Approximate values from a learned model for possibly hypothetical materials (not simulated directly)

When Ir(110)/ML SnSe2 is calculated with ML-r2SCAN+rVV10 with HSE06 band edges (remark: this method failed a lab check), the n-type Schottky barrier height is 0.27 eV. We ran ML-HSE06 with spin–orbit coupling on ZnSe/Cd0.375Mg0.625S0.875Te0.125 on In0.75Al0.25P0.9375Sb0.0625(110) (remark: this method failed a lab check) and found that its valence band step from Cd0.375Mg0.625S0.875Te0.125 to ZnSe is 0.47 eV.